Estimates, from a fitted model

Columns: ML-estimated band gap [eV]; ML-estimated polycrystalline bulk modulus [GPa]; ML-estimated melting point [K]
AlZnInO$_4$ | 3.98 180 2100
Rb$_2$NaErI$_6$ | 3.73 12.8 890
Cu6H15Zr6S5N (P-1) | 1.86 67 1100
RbS2As | 2.41 14.4 700
Cs$_2$Ga$_3$CuSe$_6$ | 1.78 26.5 1100
K$_2$Cr$_3$Co$_2$O$_{12}$ | 1.46 33.3 1100
P$_{0.026}$Sb$_{0.0966}$Ge$_{0.8694}$Sn$_{0.008}$ | 0.57 64 750
Cs4SrSi3Se9 | 2.77 16.5 1000
K$_2$Mg(SiSe$_3$)$_2$ | 2.88 21.3 950
K3Tb3Zn3Se14P2 | 2.22 27.7 1100
C$_2$Cu$_2$OS$_2$ | 2.13 26.0 770
BaTa$_2$Nb$_2$O$_{11}$ | 3.28 111 1900
RbH2(BrO3)3 | 5.15 17.7 470
orthorhombic Hg$_2$TaN$_3$ (Cmc2$_1$) | 1.69 98 1200
Na0.05Li0.95C2O2 | 3.25 34.6 790
As1 Eu1 Rb1 Se3 | 1.54 23.2 980
Mn0.5SiZn0.5N2 | 3.78 196 1800
KGaSiS$_4$ | 3.92 23.6 1100
As2Mo2O9 | 2.46 32.5 830
K$_{2.76}$Na$_{0.24}$YbS$_3$O$_{12}$ | 3.33 34.8 1000
Hf0.8Ti1.2O4 | 3.45 176 2200
KLuCl$_4$ | 6.73 19.0 960
Cs$_3$Bi$_{1.36}$Sb$_{0.64}$Br$_9$ | 2.43 13.5 950
rhombohedral Sb$_2$Te$_2$O (R$\bar{3}$m) | 0.63 41.0 830
tetragonal AgHg$_2$Al$_{0.47}$Ga$_{0.53}$Se$_4$ (I$\bar{4}$2m) | 0.82 50 1100
KCaAlF$_6$ | 11.33 54 1300
P$_2$PtSe$_6$ | 1.22 26.0 820
LiV(CuS$_2$)$_2$ | 1.49 30.3 1200
CdTe$_{0.05}$H$_{10}$C$_{16}$Se$_{1.95}$N$_{10}$Cl$_2$ | 3.21 13.2 550
Zn2GeSe4 (Pnma) | 2.00 44.7 1200
NaIn$_{0.95}$Al$_{0.05}$S$_2$ | 2.74 49.4 1200
In$_{0.96}$Ga$_{0.04}$N | 0.99 132 1600